Estimated by a model fitted to DFT

With ML-hybrid DFT (HSE06), we obtain for a lithium atom occupying a gallium lattice site adjacent to interstitial manganese in wurtzite gallium mononitride (remark: shallow levels aren't counted) a donor level (+1/0) above Ev of 1.58 eV.

With surrogate hybrid DFT (HSE06), we obtain for interstitial copper adjacent to interstitial nickel in hafnium dioxide in Pca2₁ a complex binding energy (energy released on pairing) for Cuᵢ′ + Niᵢ′ ⇌ (Cuᵢ-Niᵢ)′′ of 0.63 eV.

With ML-hybrid DFT (HSE06), we obtain for a tantalum atom occupying an aluminum lattice site adjacent to interstitial hydrogen in theta-aluminium oxide in C2/m (remark: shallow levels aren't counted) a donor level (+1/0) above Ev of 4.99 eV.

With ML-hybrid DFT (HSE06), we obtain for a monovacancy adjacent to interstitial carbon in diamond cubic elemental silicon in Fd3̄m a complex binding energy (energy released on pairing) for V(Si)× + Cᵢ× ⇌ (V(Si)-Cᵢ)× of 3.23 eV.

Calculations on interstitial titanium diffusion in 3C-carborundum (q = 0) with estimated DFT (r2SCAN) yield a migration barrier of 2.18 eV.

Calculations on interstitial cobalt adjacent to interstitial chromium in cubic diamond (carbon) with estimated hybrid DFT (HSE06) yield a complex binding energy (energy released on pairing) for Coᵢ× + Crᵢ• ⇌ (Coᵢ-Crᵢ)• of 1.98 eV.

Calculations on a lithium atom occupying a silicon lattice site adjacent to a magnesium atom occupying a silicon lattice site in low quartz (silicon(IV) oxide) with ML-predicted hybrid DFT (HSE06) (remark: shallow levels aren't counted) yield a transition level (-3/-4) above Ev of 5.01 eV.

Calculations on Sb migration by the interstitial mechanism in GeO2 in P42/mnm (rutile, charge -1) with ML-predicted DFT (r2SCAN) yield a migration barrier of 0.94 eV.